Surrogate-model predictions

## α-Al2O3, Sn substituting for Al paired with the Al vacancy
surrogate HSE06 results
defect-pair binding energy for Sn_Al(-1) + v_Al(-3) → Sn_Al–v_Al(-4): -0.5 eV

## diamond cubic Si, Cl interstitial paired with interstitial Na
ML-HSE06 results
binding energy for E_F pinned at the conduction band's bottom: 0.6 eV

## 4H-SiC, Si-site B adjacent to vanadium in an interstitial position
ML-estimated HSE06 results
E_bind (isolated defects minus complex) for B_Si[1-] + vanadiumᵢ[2+] → (B_Si-vanadiumᵢ)[1+]: 2.36 eV

## monoclinic HfO2, first-neighbour pair formed by an extra Fe atom between lattice sites and a single S atom replacing O
surrogate HSE06 results
binding energy (positive if they attract) (S_O(0) + Fe_i(0) → S_O–Fe_i(0)): 0.46 eV